## AgZn/3C-SiC(001) Schottky junction
ML-r2SCAN with HSE06 band edges results
remark: this method failed a lab check
n-type SBH: 0.5 eV

## Bi₂O₂(SO₄) (C2/c, #15), Ca-for-Bi substitution, growth conditions giving the lowest defect formation energy
ML-r2SCAN with HSE06 band edges results
remark: further charges may be stable
formation energy with the Fermi level at midgap: 0.0 eV

## Pm-3m ScRh3(100) on Fm-3m Xe(111)
ML-r2SCAN+rVV10 results
remark: this method failed a lab check
work of separation: 0.3 J/m2

## melt-quenched amorphous zinc aluminum indium oxide (Zn₀.₃₈Al₀.₃₇In₀.₂₅O₁.₃₁)
ML-r2SCAN+rVV10 results
remark: a learned potential made the glass
Young's modulus of elasticity: 110 GPa

## Ra₂H₂₁N₇O₂₆ (P6₃22, #182)
ML-r2SCAN+rVV10 results
formation energy: -0.9 eV per atom

## ScTi₄Zn₅ (P6₃mc, #186), (101̄0)-oriented surface
ML-DFT (r2SCAN) results
vacuum work function: 3.9 eV

## GeSeS (P2₁/c, #14), As-for-Se substitution
ML-DD-RSH-CAM results
remark: further charges may be stable
charge-state transition level (0/-1) referenced to the VBM: 1.9 eV

## Ra₆Te₅ (P3m1, #156)
ML-hybrid DFT (HSE06) results
predicted band-gap energy: 0.0 eV